Neither calculated nor measured, every value below is a machine-learned model's estimate of what the named method would find. Some random noise has been added.

For a single S4V defect in Si-I with a single Na interstitial attached (remark: all defects neutral), the estimated hybrid DFT (HSE06) stepwise interstitial binding energy is about 2.83 eV.
What does estimated hybrid DFT (HSE06) give for the total binding energy (fully separated minus clustered, neutral charge states throughout) of a monovacancy with two C and two Al substituted in its first shell in α-Ge? about 1.2 eV.
For substitutional lanthanum next to interstitial boron in Si-I, estimated hybrid DFT (HSE06) gives the pairing energy for neutral defects (positive = bound) as about 3.3 eV.
This section concerns interstitial Ni next to interstitial Ta in zinc-blende SiGe (F-43m, an ordered alloy), whose binding energy (positive if they attract) (between neutral defects) in estimated hybrid DFT (HSE06) is about 0.8 eV.
In the estimated hybrid DFT (HSE06) description of Al on Ge's site next to interstitial S in zinc-blende SiGe (F-43m, an ordered alloy), the E_bind (neutral defects, energy cost of separating the pair) is 0.7 eV.
Our estimated hybrid DFT (HSE06) estimate of the binding energy of the complex for neutral defects (isolated defects minus complex) for the F(Ge)–In(Si) complex in zinc blende Si₀.₅Ge₀.₅ (an ordered alloy) is 2.03 eV.
Estimated E$_b$ (neutral defects, positive if bound) for a Pt substitutional paired with a Mn substitutional (PtSi–MnSi) in diamond cubic Si (Fd$\bar{3}$m, cubic) (estimated hybrid DFT (HSE06)): 1.2 eV.
For the association energy (positive means attraction) for neutral defects for Bi on Ge's site next to interstitial Na in zinc-blende SiGe (F-43m, an ordered alloy), the estimated hybrid DFT (HSE06) value is 0.16 eV.
In the estimated hybrid DFT (HSE06) description of the W_i defect added to a monovacancy with two Al substituted in its first shell in α-germanium, the attachment energy (one extra neutral interstitial joining a neutral cluster, positive if bound) is 2.8 eV.
[estimated hybrid DFT (HSE06)] The total cluster binding energy for the As3InV complex in diamond cubic Si (remark: all defects neutral) is 7.0 eV.
Applied to a manganese–phosphorus defect pair (Mn_i–P_Si) in zincblende Si0.5Ge0.5 (alloy in an ordered configuration), estimated hybrid DFT (HSE06) gives the binding energy (> 0 is attractive) for neutral defects as 0.7 eV.
Estimated hybrid DFT (HSE06) puts the vacancy-dopant cluster binding energy (amount by which the neutral cluster lies below all its isolated neutral parts) for a vacancy with two As and two Zn on neighbouring lattice sites in Si at 7.19 eV.
Using estimated hybrid DFT (HSE06), we find that the binding energy of the added interstitial for interstitial Ni added to a vacant site bordered by three S in substitutional positions in diamond-cubic germanium (No. 227) (remark: all defects neutral) is 1.8 eV.
The predicted E_bind (neutral pair from neutral constituents, energy cost of separating the pair) for Au on Si's site next to Sc on Si's site in diamond cubic Si (Fd-3m), using estimated hybrid DFT (HSE06), is 1.5 eV.
Q: What is the estimated hybrid DFT (HSE06) pair binding energy for neutral defects (positive means attraction) for the Ru–Re complex (Ru_Si–Re_Ge) in zinc-blende SiGe (F-43m, no. 216, an ordered alloy)? A: about 0.8 eV.
The E_b for neutral pair from neutral constituents (positive means attraction) for Ru on Ge's site next to interstitial W in zinc-blende SiGe (F-43m, an ordered alloy), according to estimated hybrid DFT (HSE06), is 1.58 eV.
The entry for the Ca–Cl complex (Ca(Ge)–Cl(i)) in Ge (germanium) records the estimated hybrid DFT (HSE06) E_bind (energy cost of separating the pair) for neutral defects as 2.3 eV.
The binding energy (positive if they attract) (between neutral defects) that estimated hybrid DFT (HSE06) assigns to the (Re_Ge + Sn_Ge) complex in zincblende Si0.5Ge0.5 (an ordered alloy) is 0.25 eV.
